{"compound": "amorphous Ti41Nb39La20 oxide", "method": "ML-r2SCAN+rVV10", "remark": "a learned potential made the glass", "formation energy E_f [eV per atom]": -3.24}